Learned estimates of DFT results for known or invented materials.

formula, symmetry, case, method, remark, result
AuCo3Ti4, "Pmmm, orthorhombic", -, ML-r²SCAN, -, E_f -0.36 eV per atom
largely disordered AgRe on amorphous ZrO2, -, -, ML-r²SCAN, a learned potential made the glass; this method failed a lab check, EWF 4.01 eV
a-Ge32Sb19Te13Se36, -, -, ML-r2SCAN+D3, a learned potential made the glass, ΔE_form -0.06 eV per atom
V12ReOs3, Pm-3m, -, ML-r²SCAN, -, room-temperature resistivity 11.6 uOhm cm
S3Zr, "Cmcm, orthorhombic", N replacing S, ML-DD-RSH-CAM, further charges may be stable, (0/-) CTL above the VBM 1.33 eV
Mo2Pd6Rh, "Fmmm, orthorhombic", -, ML-HSE, -, estimated Eg 0.00 eV
Mg2Si, Pnma, "Mg and Si on each other's sites, charge: 0", ML-r²SCAN, -, defect formation energy E_form of a closely spaced antisite pair 2.12 eV
Ca3Zn3Te2O12, Ia-3d, "Ce on Ca's site, in the growth that favours it most", ML-r2SCAN with HSE06 band edges, further charges may be stable, defect formation energy with EF halfway between the VBM and CBM -0.23 eV
Au4K2Mg, "Pnma, orthorhombic", (101) surface plane, ML-r²SCAN, -, E_vac − EF 2.66 eV
a-Si0.79Ta0.15Al0.06O1.363N0.454, -, -, ML-r2SCAN+rVV10, a learned potential made the glass, elastic modulus (E) 104 GPa
IrO, "P1, triclinic", -, ML-r2SCAN+U, -, estimated Eg 0.00 eV
LaMo2Sr, "P-62m, hexagonal", -, ML-r²SCAN, -, modulus of rigidity (G) 16.3 GPa
MnNa2P2S6, "P-1, triclinic", -, ML-r2SCAN+rVV10, without LO-TO splitting, ω_max(Γ) 589 1/cm
Ga2GeMgP4, "Pmn2_1, orthorhombic", (110) surface plane, an ML model of the study of adsorption in HSE06 (starting from r2SCAN's structures), -, H adsorption energy (HSE06) 0.42 eV
rhombohedral Ni3S2(01-12) on a tetragonal FeGa3(001) substrate, -, -, ML-r2SCAN+rVV10 with HSE06 band edges, this method failed a lab check, φBn 0.47 eV
ZrBi on AlN(000-1), -, -, ML-r2SCAN with HSE06 band edges, this method failed a lab check, φBn 1.88 eV